Output of a DFT surrogate for materials that may not exist:

We ran ML-r²SCAN on AlNiRh2 [P4/mmm, no. 123] and found that its maximum local moment m_max is 0.99 μ_B.